ML estimates for possibly hypothetical materials.

- RhNi (0001) surface [R3̄m]: an ML model of the study of adsorption in HSE06 (starting from r2SCAN+rVV10's structures) adsorption energy E_ads of CO calculated with the HSE06 hybrid functional -1.8 eV
- HfMnZn₁₁ (111) surface [C2/m]: an ML model of the study of adsorption in HSE06+D4 (starting from r2SCAN's structures) hydrogen adsorption energy E_ads at the HSE06-D4 level -0.5 eV